Within ML-r2SCAN meta-GGA, ordered Hf0.5Zr0.5TaPO6F2 (P-1, #2) is found to have an electronic dielectric constant of 3.2.

Within ML-HSE06 hybrid DFT, a vacancy on the H sublattice in H14N20O2 (P-1, #2) (remark: further charges may be stable) is found to have a trap level E_t − E_v (0/-) of 2.7 eV.

Within ML-r2SCAN+rVV10 with HSE06 band edges, a P-on-Sb antisite in ordered GaSb0.5P0.5 (I-42d, #122) (Δμ at the growth limit of lowest defect ΔH_f) (remark: further charges may be stable) is found to have an energy of defect formation with the Fermi level at the gap centre of 0.0 eV.

the Ga impurity in Cu at T = 700 K was studied in ML-r2SCAN meta-GGA, where its grain-boundary segregation free energy ΔG_seg equals -0.2 eV.

Zr in dilute solid solution in Pd was studied in ML-r2SCAN meta-GGA, where its enthalpy of solution from the pure element equals -3.7 eV.

Within ML-r2SCAN+rVV10, FOSc (P4/nmm, #129) (remark: without LO-TO splitting) is found to have a highest Γ-point phonon frequency of 621 cm-1.

A H interstitial defect in Cl9Na2O2Pr4 (P-1, #2) (Δμ at the growth limit of lowest defect ΔH_f) was studied in ML-r2SCAN with HSE06 band edges (remark: further charges may be stable), where its energy of defect formation with the Fermi level at the gap centre equals 0.9 eV.

AuP3Sr2 (Fmmm, #69) was studied in ML-r2SCAN meta-GGA, where its predicted band-gap energy equals 0.0 eV.

Within ML-r2SCAN meta-GGA, BaCaTa4Si2Pt9Rh9 (P1) is found to have a formation energy per atom of -0.7 eV atom⁻¹.

A vacancy on the O sublattice in O5WZr (P-1, #2) was studied in ML-r2SCAN with HSE06 band edges (remark: further charges may be stable), where its trap level E_t − E_v (0/-) equals 3.8 eV.

Within ML-r2SCAN meta-GGA, the (20-21) surface of ZrTi2O3 (P-62m) is found to have a work function of 3.3 eV.

Within ML-r2SCAN+rVV10, a-SiGeOxNy (Si:Ge = 96:4, O:N = 80:20) (remark: a learned potential made the glass) is found to have an energy of formation of -2.5 eV atom⁻¹.